Values estimated by a neural network for known or invented materials (not first-principles results).

We ran ML-r²SCAN on Hf4Ti28FeSn16Pd7 [Pm] and found that its elastic constant (C44) is 52.7 GPa.
When La2AgCa4Ga3 [P-4m2] is calculated with ML-r²SCAN, the universal anisotropy index is 0.80.
When La6Au5As [Immm] is calculated with ML-r²SCAN, the plasmonic quality −ε1/ε2 at 633 nm is 0.31.
We ran ML-r²SCAN on Cd4BeTe5 [I-4] and found that its elastic constant (C11) is 62 GPa.